Machine-learning estimates, not calculations

{"formula": "germanium", "case": "P on the Ge site next to an extra, interstitial Cu atom", "xc": "estimated HSE06", "remark": "shallow levels aren't counted", "ε(+2/0) referenced to the valence band edge [eV]": 0.53}
{"formula": "zircon, ZrSiO4", "case": "H interstitial beside Mg substituting for Zr", "xc": "ML-predicted HSE06", "remark": "shallow levels aren't counted", "thermodynamic -1/-3 level above the valence band [eV]": 5.76}
{"formula": "bixbyite In2O3", "sg": "Ia-3", "case": "S substituting for O directly beside an interstitial H atom", "xc": "ML-estimated HSE06", "remark": "shallow levels aren't counted", "depth of the +3/+1 level below the CBM [eV]": 1.36}
{"formula": "4H-SiC", "sg": "P63mc", "case": "Cr on C's site next to vanadium (V, which isn't a vacancy) on Si's site", "xc": "ML-predicted HSE06", "remark": "shallow levels aren't counted", "transition level above valence band (+1/0) [eV]": 1.81}